Formula  Space group  Case  Method  Heat of solution from its element [eV]
Ti  Im-3m  dilute solid solution of aluminum  ML-r²SCAN  -1.0
Mn  P4_132  dilute solid solution of aluminum  ML-r²SCAN  -0.7
Rh  Fm-3m  dilute solid solution of arsenic  ML-r²SCAN  -0.2
A15 W  -  dilute solid solution of tellurium  ML-r²SCAN  3.0
Ta  Im-3m  dilute solid solution of hafnium  ML-r²SCAN  0.5
Zr  Im-3m  dilute solid solution of yttrium  ML-r²SCAN  0.5
Pd  Fm-3m  dilute solid solution of copper  ML-r²SCAN  -0.2